These calculated values have been blurred a little, so none is exact.

For the E_rel (lowest found at r = 4.45 Å, q = +1, zero at the nearest pair) of N on O's site next to W on Hf's site in HfZrO4 (Pc, an ordered alloy) (remark: a level of N_O–W_Hf may be missing), approximate r2SCAN meta-GGA yields 1.33 eV.
The E_rel (lowest found at r = 3.49 Å, q = -1, zero at the nearest pair) obtained with approximate r2SCAN meta-GGA for a complex of substitutional magnesium on the titanium site and substitutional fluorine on the oxygen site (Mg_Ti–F_O) in rutile (titanium(IV) oxide) (remark: sensitive to the host's soft mode) is about 0.26 eV.
Note that the approximate r2SCAN meta-GGA E_rel (lowest found at r = 4.33 Å, q = -4, zero at the nearest pair) for a complex of an yttrium monovacancy and substitutional nitrogen on the oxygen site (V_Y–N_O) in cubic yttrium sesquioxide (remark: N_O–v_Y(-4) may not be converged) is about -0.90 eV.
When As on Ge's site next to As on Ge's site in diamond-cubic Ge (Fd-3m) is treated with approximate r2SCAN meta-GGA, the E_rel (lowest found at r = 4.01 Å, q = +2, zero at the nearest pair) is about -0.21 eV.
Based on approximate r2SCAN meta-GGA, the E_rel (lowest found at r = 3.61 Å, q = 0, zero at the nearest pair) for a complex of a silicon antisite on the carbon site and a carbon antisite on the silicon site (Si_C–C_Si) in 4H-carborundum (P6_3mc) is estimated at about 2.6 eV.
[approximate r2SCAN meta-GGA] The E_rel (lowest found at r = 4.57 Å, q = +1, zero at the nearest pair) for a complex of an oxygen monovacancy and substitutional copper on the zinc site (V_O–Cu_Zn) in wurtzite zinc monoxide (P6_3mc) is 0.70 eV.
Q: What is the approximate r2SCAN meta-GGA E_rel (lowest found at r = 4.2 Å, q = +4, zero at the nearest pair) for a complex of an oxygen monovacancy and an oxygen monovacancy (V_O–V_O) in bixbyite scandium sesquioxide? A: about 1.0 eV.
System: a complex of substitutional boron and substitutional arsenic (B_C–As_C) in cubic diamond (carbon); functional: approximate r2SCAN meta-GGA; E_rel (lowest found at r = 3.56 Å, q = 0, zero at the nearest pair): 0.23 eV.
For a system consisting of a complex of an indium monovacancy and substitutional fluorine on the oxygen site (V_In–F_O) in cubic diindium trioxide, the approximate r2SCAN meta-GGA E_rel (lowest found at r = 4.98 Å, q = -2, zero at the nearest pair) is 0.85 eV.
Estimated E_rel (lowest found at r = 4.14 Å, q = 0, zero at the nearest pair) for Hf on Al's site next to N on O's site in rhombohedral LaAlO3 (R-3c) (approximate r2SCAN meta-GGA): about 0.30 eV.
The approximate r2SCAN meta-GGA number for the E_rel (lowest found at r = 4.73 Å, q = -1, zero at the nearest pair) of a complex of a strontium monovacancy and substitutional fluorine on the oxygen site (V_Sr–F_O) in tetragonal strontium titanium trioxide (I4/mcm) (remark: sensitive to the host's soft mode; the perfect host can distort, which the reference lacks) is about 0.05 eV.
Approximate r2SCAN meta-GGA | C on O's site next to a vacancy of O in monoclinic HfO2 (P21/c) | E_rel (lowest found at r = 4.03 Å, q = 0, zero at the nearest pair) | 0.9 eV
For reference, the approximate r2SCAN meta-GGA E_rel (lowest found at r = 4.37 Å, q = -3, zero at the nearest pair) for a complex of an aluminum monovacancy and substitutional boron on the aluminum site (V_Al–B_Al) in wurtzite aluminium nitride (P6_3mc) (remark: B_Al–v_Al can rearrange into a lower defect) is about 0.37 eV.
Result for a complex of substitutional zinc on the gallium site and substitutional sulfur on the arsenic site (Zn_Ga–S_As) in CuAu-type In0.5Ga0.5As (long-range-ordered alloy), approximate r2SCAN meta-GGA level, E_rel (lowest found at r = 5.01 Å, q = 0, zero at the nearest pair): 0.15 eV.
The approximate r2SCAN meta-GGA prediction for the E_rel (lowest found at r = 3.89 Å, q = 0, zero at the nearest pair) of a complex of substitutional hafnium on the silicon site and substitutional carbon on the silicon site (Hf_Si–C_Si) in β-trisilicon tetranitride is about 0.88 eV.
The value we adopt for the approximate r2SCAN meta-GGA E_rel (lowest found at r = 3.85 Å, q = 0, zero at the nearest pair) of a complex of substitutional zirconium on the aluminum site and substitutional magnesium on the aluminum site (Zr_Al–Mg_Al) in α-aluminum(III) oxide (R-3c) is 0.13 eV.
Based on approximate r2SCAN meta-GGA, the E_rel (lowest found at r = 3.74 Å, q = -1, zero at the nearest pair) for a complex of substitutional oxygen on the nitrogen site and substitutional lithium on the gallium site (O_N–Li_Ga) in wurtzite gallium mononitride (P6_3mc) is estimated at about 0.72 eV.
